LaSi10P8Rh2Au6 (P4/mmm), (001) surface / ML-r2SCAN meta-GGA / workfunction 4.7 eV
amorphous Sc28La26Ti25Co21 oxide / ML-r2SCAN+rVV10 (remark: a learned potential made the glass) / E-modulus 106 GPa
NaBiCaO<sub>4</sub> (#74) / ML-r2SCAN meta-GGA / hole mass 4 m0
KZnScPAs (011) (#62) / ML-r2SCAN+rVV10 / surface energy per unit area 0.7 J/m²
Fe<sub>2</sub>Bi<sub>6</sub>O<sub>13</sub> (001) (#123) / ML-r2SCAN+rVV10 / workfunction 4.6 eV
P6<sub>3</sub>/mmc Mg(10-11)/P-62m CaAgP(10-10) Schottky contact / ML-r2SCAN+rVV10 with HSE06 band edges (remark: this method failed a lab check) / n-type barrier height 0.0 eV
Co<sub>2</sub>TeO<sub>6</sub> (110) (#136), from the bulk band edges / ML-HSE06 hybrid DFT / ionisation energy 8.6 eV
Si<sub>0.052</sub>C<sub>0.948</sub>:H glass (23 at.% H, 2.224 g/cc) / ML-r2SCAN+rVV10 (remark: a learned potential made the glass) / E-modulus 222 GPa
bilayer MnNCl / ML-r2SCAN+rVV10 (remark: this method failed a lab check) / interfacial work of separation 0.24 J/m²
amorphous LuNdO3 on GaAs / ML-r2SCAN with hybrid band edges (remark: a learned potential made the glass; this method failed a lab check; 4f levels left out) / conduction-band edge of LuNdO<sub>3</sub> above that of GaAs 1.9 eV
gallium niobate (GaNbO<sub>4</sub>) (#12), W substituting for Nb / ML-DD-RSH-CAM (remark: further charges may be stable) / donor level (1+/0) above E<sub>v</sub> 4.7 eV
cadmium telluride (CdTe) (#216), P substituting for Te, optimal growth conditions for forming the defect / ML-r2SCAN+rVV10 with HSE06 band edges (remark: further charges may be stable) / ΔH<sub>f</sub> (E<sub>F</sub> = E<sub>VBM</sub> + E<sub>g</sub>/2) 0.5 eV
neptunium trichloride (NpCl<sub>3</sub>) (#193) / ML-r2SCAN+D3 / bulk elastic modulus 41 GPa
HfMgSiON glass (30.2 at.% Hf, 6.4 at.% Mg, 1.1 at.% Si, 48.6 at.% O and 13.7 at.% N) / ML-r2SCAN+rVV10 (remark: a learned potential made the glass) / mass per unit volume 8.8 g/cc
Mg<sub>6</sub>IrGa<sub>2</sub> (#189) / ML-r2SCAN meta-GGA / shear modulus μ 34 GPa
Ti<sub>2</sub>TaN<sub>3</sub> (#74) / ML-r2SCAN meta-GGA / E<sub>form</sub> -1.7 eV atom⁻¹
Bi<sub>2</sub>Te<sub>2</sub>MoO<sub>10</sub> (#15) / ML-r2SCAN meta-GGA / E<sub>form</sub> -1.5 eV atom⁻¹
Ag4In3Pb3 (P3m1) / ML-r2SCAN meta-GGA / bulk elastic modulus 57 GPa
KAlO2 (Fd-3m) / ML-r2SCAN meta-GGA / predicted band gap E<sub>g</sub> 4.1 eV
NbC(100)/1L-α-In<sub>2</sub>Se<sub>3</sub> (octahedral In down) / ML-r2SCAN+rVV10 / unrelaxed work of separation W<sub>sep</sub> 0.9 J/m²
KAlCu6S4 (P-1) / ML-r2SCAN meta-GGA / r2SCAN electronic dielectric constant 9
TlCrO3 (Pnma) / ML-r2SCAN meta-GGA / shear modulus μ 91 GPa
SrLaAuGe (#216) / ML-r2SCAN meta-GGA / predicted band gap E<sub>g</sub> 0.1 eV
a-HfO<sub>2</sub>/W<sub>3</sub>Sr interface / ML-r2SCAN meta-GGA (remark: a learned potential made the glass; this method failed a lab check) / EWF 3.3 eV
Mg<sub>5</sub>Nb<sub>3</sub>N<sub>8</sub> (01-15) (#166) / ML-r2SCAN meta-GGA / workfunction 3.1 eV
In<sub>x</sub>Ga<sub>1−x</sub>As (x = 0.0625)/Zn<sub>0.1875</sub>Cd<sub>0.6875</sub>Mg<sub>0.125</sub>Te<sub>0.8125</sub>Se<sub>0.1875</sub> heterostructure, coherently strained to (001)-oriented InP / ML-HSE06 + spin-orbit coupling (remark: this method failed a lab check) / conduction-band edge of Zn<sub>0.1875</sub>Cd<sub>0.6875</sub>Mg<sub>0.125</sub>Te<sub>0.8125</sub>Se<sub>0.1875</sub> above that of In<sub>0.0625</sub>Ga<sub>0.9375</sub>As 0.6 eV
CaF₆HgNi (P3₁12) / ML-r2SCAN meta-GGA / r2SCAN electronic dielectric constant 2.6
Fm-3m NaI(100)/P3<sub>2</sub>21 CaIr<sub>2</sub>P<sub>2</sub>(10-10) / ML-r2SCAN+rVV10 (remark: this method failed a lab check) / separation work 0.6 J/m²
In0.5Ga0.5As/Zn0.3125Mg0.6875S0.875Te0.125 on Ge(110) / ML-HSE06 + spin-orbit coupling (remark: this method failed a lab check) / valence-band edge of In<sub>0.5</sub>Ga<sub>0.5</sub>As above that of Zn<sub>0.3125</sub>Mg<sub>0.6875</sub>S<sub>0.875</sub>Te<sub>0.125</sub> 1.7 eV
Pm-3m PrMg(100)/Fm-3m Mg<sub>2</sub>Ge(111) Schottky contact / ML-r2SCAN+rVV10 with HSE06 band edges (remark: this method failed a lab check; 4f levels left out) / n-type barrier height -0.1 eV
LaMg<sub>6</sub>In<sub>4</sub> (#187) / ML-r2SCAN meta-GGA / bulk elastic modulus 47 GPa
CuS contact on β-Ga<sub>2</sub>O<sub>3</sub>(001) / ML-r2SCAN with HSE06 band edges (remark: this method failed a lab check) / n-type barrier height 1.2 eV